Estimates, from a fitted model

Columns: ML-estimated hardness [HV]; ML-estimated energy of formation [eV/atom]
ordered Zr₀.₅Ti₄.₅Si₀.₅Ge₁.₅C₃: 405 -0.89
Nb₀.₃Cr₀.₇: 873 -0.02
Li2MgSi: 333 -0.32
SmAgHgSe₃: 130 -1.00
KBaLaSi₂O₇: 572 -3.31
La₀.₈Nd₀.₂B₆: 2445 -0.52
YV₂: 319 0.04
AgB₃O₅: 737 -2.23
Pr₅Sc₆Ni₈Ge₁₂: 507 -0.85
SrAl₀.₁GeMg₀.₉ (#191): 334 -0.56
Sr₀.₉₆Pb₀.₀₄O: 452 -2.97
Ta₀.₆₁Zr₀.₃₉C (#225): 2439 -0.91
Zr₅Ru₂₄: 494 -0.15
Cr₂.₄Ti₀.₆: 814 -0.01
LaZn₃CdGeP₅: 555 -0.52
TiAlCr2C2: 721 -0.45
LaSrO₃: 505 -3.24
Hf₀.₁₄Ta₀.₈₆C₀.₉₄: 2121 -0.79
Ti₀.₅V₀.₅C (#225): 3418 -0.77
Ta₂InN: 468 -0.63
Ti₅Pt₂₄: 327 -0.55
ZrNb₅C₆: 2503 -0.78
Sc₃Ni₂Ge₃: 662 -0.87
C₄H₁₀Ti: 177 -0.15
TaNb₂Fe₂Si₇: 1142 -0.49
Li₆Nb₃Al₃Ag₃Te₁₄: 197 -0.62
InSe₃Cl₁₅: 69 -0.62
Yb2Fe5Ge: 504 -0.26
In₀.₉₅Ga₀.₀₅CuTe₂: 188 -0.33
Tl₄GaTe₃: 118 -0.33
Ag₀.₁₁Fe₀.₈₉: 324 0.10
Mn₃Mo₂O₇: 643 -2.04